Estimates for ideal, clean interfaces

* LaP(100) with a HfB2(10-11) overlayer: ML-r2SCAN+rVV10 (remark: this method failed a lab check: work of separation) W_sep 1.87 J/m2
* LiGa(111) with an AuSn(0001) overlayer: ML-r2SCAN+rVV10 W_sep 2.34 J/m2
* Ba3P14(010) with a SnO2(110) overlayer: ML-r2SCAN+rVV10 W_sep 1.26 J/m2
* Co2AlSi2(11-20) with a Hf2S(10-10) overlayer: ML-r2SCAN+rVV10 W_sep 2.61 J/m2